Machine-learning estimates, not calculations

| Formula | Functional | Remark | Result |
|---|---|---|---|
| NiB(010) deposited on LaBr3(10-10) | estimated r2SCAN+rVV10 | this method failed a lab check: work of separation | work of separation per unit area 0.36 J/m2 |
| Pnma PdSi(011) on P6/mmm LaCu2(0001) | estimated r2SCAN+rVV10 | - | work of separation per unit area 2.73 J/m2 |
| TaGe2(10-10) deposited on FePd(001) | estimated r2SCAN+rVV10 | - | work of separation per unit area 4.07 J/m2 |
| Fe(110) on MgTiO3(10−14) (ilmenite structure) | estimated r2SCAN+rVV10 | this method failed a lab check: a work of adhesion's change between two substrates | interface separation energy 1.74 J/m2 |
| K(100) deposited on KF(100) | estimated r2SCAN+rVV10 | this method failed a lab check: work of separation | work of separation per unit area 0.16 J/m2 |
| AgIn5Se8(001) deposited on cubic PbTiO3(110) | estimated r2SCAN+rVV10 | - | work of separation per unit area 0.59 J/m2 |
| SrZnF4(001) deposited on CsAgO(110) | estimated r2SCAN+rVV10 | - | work of separation per unit area 0.33 J/m2 |
| CdAs2(100) deposited on LaCuOSe(101) | estimated r2SCAN+rVV10 | - | work of separation per unit area 0.64 J/m2 |
| LaB6(111) deposited on ScB12(111) | estimated r2SCAN+rVV10 | - | work of separation per unit area 3.61 J/m2 |
| Ir4Si5(001) deposited on hexagonal YSi2(11-20) | estimated r2SCAN+rVV10 | - | work of separation per unit area 2.35 J/m2 |
| Pm-3m MgAu(111) on Cmcm ScGe(010) | estimated r2SCAN+rVV10 | - | work of separation per unit area 1.97 J/m2 |
| NbAs2(001) deposited on CaF2(110) | estimated r2SCAN+rVV10 | this method failed a lab check: work of separation | work of separation per unit area 0.94 J/m2 |